| formula | space group | method | remark | result |
|---|---|---|---|---|
| Fm-3m Cu(100) on Fm-3m CaSe(100) | - | ML-r²SCAN+rVV10 with HSE06 band edges | this method failed a lab check | n-type Schottky barrier height 0.75 eV |
| Co₃Pa₂Ge | P6₃/mmc | ML-DFT-r2SCAN | - | plasma frequency 2.78 eV |